Estimated by a model fitted to DFT

Crystal	Symmetry	System	Functional	Remark	Result
HfO2	Pca21	complex of P in place of one O atom and a vacancy on the Hf site	surrogate HSE06	-	neutral-state association energy 6.84 eV
zinc-blende ZnTe	-	N_Te-Te_Zn pair	ML-HSE06	shallow levels aren't counted	transition level above valence band (0/-1) 0.78 eV
w-AlN	-	O atom occupying a N site beside a Mn_Al substitution	estimated HSE06	shallow levels aren't counted	CBM-referenced depth of ε(+1/0) 4.06 eV
GaP	F-43m	interstitial N diffusion, zinc-blende, charge +1	ML-predicted r2SCAN	-	migration enthalpy 1.4 eV
SiC	-	substitutional Ti on the C sublattice diffusing with a C vacancy in the -1 charge state, 4H	ML-estimated r2SCAN	-	rate-limiting migration barrier 4.42 eV
α-quartz SiO2	-	Be atom occupying a Si site paired with Sr on the Si site	surrogate HSE06	shallow levels aren't counted	-1/-2 ionization level above the VBM 3.67 eV
monoclinic ZrO2	-	complex of arsenic replacing a zirconium atom and scandium substituting for zirconium	surrogate HSE06	-	pair binding energy for a Fermi level at the host's own trapped hole's level 0.14 eV
wurtzite GaN	P63mc	first-neighbour pair formed by a single Li atom replacing Ga and substitutional Hf on the Ga site	ML-HSE06	-	binding energy (attraction positive) for Hf_Ga(+1) + Li_Ga(0) → Hf_Ga–Li_Ga(+1) 0.29 eV